Neural-network predictions for materials that may not exist (not first-principles results):

ML-r2SCAN+rVV10 with HSE06 band edges run on Fm-3m Au(110) on P-3m1 HfS2(0001) (remark: this method failed a lab check) finished: electron barrier = 0.2 eV
ML-DD-RSH-CAM run on LaTa3O9 in Pnma, V on Ta's site (remark: further charges may be stable) finished: transition level above valence band (0/-1) = 2.5 eV
ML-r2SCAN+U run on monoclinic KMnNaO2 in C2/m finished: shear modulus = 21 GPa
ML-PBE0 run on beta-carbon nitride, point defect B_C (remark: further charges may be stable) finished: transition level above valence band (0/-1) = 1.5 eV
ML-HSE06 hybrid DFT run on tetragonal CaP4Si2Zn in I-4, point defect As_Si (remark: further charges may be stable) finished: transition level above valence band (+1/0) = 1.4 eV
ML-r2SCAN+rVV10 with HSE06 band edges run on cubic AlSb(110) with a rhombohedral perovskite LaCuO3(01-12) overlayer (remark: this method failed a lab check) finished: electron barrier = 1.0 eV
ML-r2SCAN+rVV10 with HSE06 band edges run on Be(0001) deposited on Sr-terminated SrZrO3(010) finished: electron barrier = 2.1 eV
ML-r2SCAN meta-GGA run on Tl3ScS3 in P21/m finished: electronic permittivity by r2SCAN = 8
ML-r2SCAN+rVV10 with HSE06 band edges run on monoclinic Ga2O3(100) with a tetragonal Nb3Si(110) overlayer (remark: this method failed a lab check) finished: electron barrier = 0.1 eV
ML-r2SCAN meta-GGA run on hexagonal HfNb6Zn6 in P6/mmm finished: bulk modulus = 149 GPa
ML-r2SCAN meta-GGA run on triclinic LaLiO11Se2W in P-1, neutral point defect V_Li, μ_Li at the Li-rich limit finished: formation energy = 6.1 eV
ML-r2SCAN meta-GGA run on AlTc on a HfSiO4 substrate, interfacial oxygen 4.5 nm⁻² (remark: a learned potential made the glass; this method failed a lab check) finished: effective work function = 4.5 eV